crystal & symmetry & functional & universal anisotropic index \\
\hline
Sr₂MoO₅ & C2/c, no. 15 & ML-DFT-r2SCAN & 1.1 \\
Mg₄CZn₅ & P4/mmm, no. 123 & ML-DFT-r2SCAN & 3 \\
ZrNb₅C₆ & C2/m, no. 12 & ML-DFT-r2SCAN & 0.14 \\
Sr₂InGaB₂ & P4mm, no. 99 & ML-DFT-r2SCAN & 1.2 \\
Sr₂ZnO₃ & C2/c, no. 15 & ML-DFT-r2SCAN & 0.4 \\
HfVZn2 & Pmn21 & ML-DFT-r2SCAN & 1.2 \\
MgPdCu & I4/mmm & ML-DFT-r2SCAN & 2.6 \\
ordered SrTeSe₃ & P2₁/c, no. 14 & ML-r²SCAN+rVV10 & 1.2 \\